| compound | space group | theory | max. longitudinal piezo coefficient e [C m⁻²] |
|---|---|---|---|
| ordered Cs<sub>0.5</sub>Na<sub>0.5</sub>MgAs | No. 99 | ML-r²SCAN+rVV10 and r²SCAN | 0.09 |
| CaGa<sub>2</sub>F<sub>8</sub> (calcium gallium fluoride) | No. 97 | ML-DFT-r2SCAN | 0.00 |
| Ag<sub>2</sub>BiSbS<sub>4</sub> | No. 31 | ML-DFT-r2SCAN | 0.98 |
| YSbO<sub>3</sub> | No. 160 | ML-DFT-r2SCAN | 0.83 |
| AgLaSnTe<sub>4</sub> (silver lanthanum tin telluride) | No. 82 | ML-r²SCAN+rVV10 and r²SCAN | 0.29 |
| Mn<sub>3</sub>Ac<sub>7</sub>O<sub>13</sub>At | No. 219 | ML-r²SCAN+U and HSE06 | 0.26 |
| Y3MnAlSe7 | P63 | ML-r²SCAN and HSE06 | 1.06 |
| MgHfGa<sub>2</sub>O<sub>6</sub> (magnesium hafnium gallium oxide) | No. 146 | ML-r²SCAN+U and HSE06 | 0.85 |